ML-r2SCAN gives Ca2CdZrS5 (Cmc21) a bulk modulus of elasticity of 43 GPa.

ML-r2SCAN gives Ba₉Ca₃TiPoPb₆O₂₂ (P3̄m1) a bulk modulus of elasticity of 68 GPa.